Surrogate-model predictions

Crystal, Theory, Remark, Work of separation [J/m²]
P63/mmc Ru(10-11)/Fm-3m KBr(100) interface, surrogate r²SCAN+rVV10, this method failed a lab check: work of separation, 0.7
P6/mmm ThNi2(0001) on Pm-3m VIr3(111), surrogate r²SCAN+rVV10, -, 4.6
P63/mmc Mg(0001)/Pmn21 Cu2HgSiSe4(010) interface, surrogate r²SCAN+rVV10, this method failed a lab check: work of separation, 0.6
P42/mnm RuO2(100)/Pna21 BeSiN2(010) interface, surrogate r²SCAN+rVV10, this method failed a lab check: work of separation, 2
I-4 Ti3Ge(110) on P63/mmc Os(10-10), surrogate r²SCAN+rVV10, -, 4.9
Fm-3m Co(110) on I41md NbAs(103), surrogate r²SCAN+rVV10, -, 3.1
Ibam SiSe2(110)/I41/amd BaCu2O2(001) interface, surrogate r²SCAN+rVV10, -, 0.7
P6/mmm YSi2(10-11)/Pm-3m TiIr3(100) interface, surrogate r²SCAN+rVV10, -, 4.6
P6/mmm CoSn(0001)/P4/mmm NbRu(101) interface, surrogate r²SCAN+rVV10, -, 4.7
Pnma SrRuO3(010)/Cm InGa3N4(010) [wurtzite (11-20)] interface, surrogate r²SCAN+rVV10, this method failed a lab check: work of separation, 2.8
P-6m2 TaN(10-10) on F-43m CdSe(100), surrogate r²SCAN+rVV10, this method failed a lab check: work of separation, 0.4
R-3m Sb(0001)/Fm-3m InTe(111) interface, surrogate r²SCAN+rVV10, -, 0.8
I4/mmm TiGa3(112)/Pnma Sr2Si(001) interface, surrogate r²SCAN+rVV10, this method failed a lab check: work of separation, 1.4
Cmcm YSi(010)/P-3m1 Mg3Sb2(01-11) interface, surrogate r²SCAN+rVV10, this method failed a lab check: work of separation, 1
R-3c AlF3(11-20)/Pnma SrZnO2(001) interface, surrogate r²SCAN+rVV10, -, 1.6
P63/mmc NbSe2(0001)/P4/mmm TiAlN2(001) [rock salt (100)] interface, surrogate r²SCAN+rVV10, -, 2